Output of a DFT surrogate for possibly hypothetical materials (not calculations):

BaMnSnSe$_4$ (space group Fdd2, no. 43) was studied in ML-r²SCAN+rVV10 (remark: without LO-TO splitting), where its ω$_{max}$(Γ) equals 269 cm^-1. Within ML-r²SCAN+D4, the KAl$_3$Te$_2$S$_3$(001) surface (space group I$\bar{4}$2d, no. 122) is found to have a VBM depth below vacuum of 3.97 eV. Within ML-DFT (r2SCAN), SrCa$_3$Se$_4$ (space group P4/mmm, no. 123) is found to have an electronic dielectric permittivity ε$_{el}$ (r2SCAN meta-GGA) of 4.96. a Hf$_3$V electrode on a-Al$_2$O$_3$ was studied in ML-DFT (r2SCAN) (remark: a learned potential made the glass), where its unrelaxed W$_{sep}$ equals 4.07 J/m². an amorphous SiO$_2$/HfO$_2$ gate stack with 75% V–25% Ce oxide dipole layer was studied in ML-DFT (r2SCAN) (remark: a learned potential made the glass; this method failed a lab check; the HfO2 is largely crystalline), where its V$_{th}$ shift equals -0.356 V. R-3m PtCoO2(0001) on Pn-3m Ag2O(110) was studied in ML-r²SCAN+rVV10 with HSE06 band edges (remark: this method failed a lab check), where its Schottky barrier Φ$_n$ equals 0.14 eV. Within ML-r²SCAN+rVV10, the cubic ZrIr$_3$(111)/rock-salt InTe(111) interface (remark: this method failed a lab check) is found to have an interfacial work of separation of 2.39 J/m². Within ML-DFT (r2SCAN), paired Zn-on-Pd and Pd-on-Zn antisites in SrPdZn$_2$Si (space group Imm2, no. 44) (charge: 0) is found to have an antisite pair formation energy (nearby sites) of 0.14 eV. NiTcO$_2$ (space group P$\bar{1}$, no. 2) was studied in ML-hybrid DFT (HSE06), where its ΔH$_f$ equals -1.12 eV/atom. Within ML-r²SCAN+rVV10, Cs2Nb3IF16 (space group P4/nmm) is found to have a shear modulus of 7.5 GPa. Mg(0001) on Al2O3(01−12) (corundum structure) was studied in ML-r²SCAN+rVV10 with HSE06 band edges, where its Schottky barrier Φ$_n$ equals 3.18 eV. The (010) surface plane of KTi3N5 (space group Cmcm) was studied in ML-RPBE, where its nitrogen adsorption energy calculated with the RPBE functional equals 1.50 eV.